To the reader: each result here is what a machine-learned model estimates the named functional would give, not a calculation or measurement. Some random noise has been added.

ML-estimated HSE06 binding energy (energy released when two neutral defects form a neutral pair) for one Hf atom in an interstitial position directly beside a single Zr atom replacing Ga in GaAs: 1.49 eV.
Method: ML-estimated r2SCAN; property: segregation energy (final minus initial energy as the dopant leaves the semiconductor interior for the best interface site); structure: S occupying one Ge site at the boundary between Ge(001) and a film of Cu (remark: an idealized interface); value: -2.4 eV.
Note on C (Fd-3m) containing the Sc interstitial and one W atom in an interstitial position as nearest neighbours (remark: all defects neutral): pairwise binding energy with ML-estimated HSE06 is 5.33 eV.
Applied to Te at a site normally held by Si where Gd3Si5 meets Si(110) (remark: an idealized interface), ML-estimated r2SCAN gives the minimum segregation energy (interface minus semiconductor interior, at the most favourable site) as -2.9 eV.
Q: What is the ML-estimated HSE06 neutral-state binding energy for the Ru_i defect paired with substitutional Na on the Si site at nearest-neighbour distance in silicon? A: about 3.0 eV.
According to ML-estimated HSE06, the neutral complex binding energy for Sn at a site normally held by Ga and a single Ru atom replacing Ga side by side in GaP (F-43m) equals 0.31 eV.
Evaluating the relaxed work of separation (cost per unit area of detaching the film, with the impurity on the more favourable face) for an interface holding 6.1e14 Zr atoms per square centimetre between Cu(111) and rutile-type IrO2(101) (remark: this method has passed no lab check, and failed one on pairs that react) with ML-estimated r2SCAN+rVV10 gives 1.7 J/m2.
This section concerns substitutional Bi on the Si site at the plane of contact between RuO2 (rutile type) and SiGe(110) (remark: an idealized interface), whose best-site segregation energy in ML-estimated r2SCAN is -0.5 eV.
In this work, the pair binding energy (energy of the isolated neutral defects minus that of the neutral pair) for Mg occupying one Ge site and an extra Fe atom between lattice sites in adjacent positions in the SiGe (F-43m) lattice at the ML-estimated HSE06 level is about 1.8 eV.
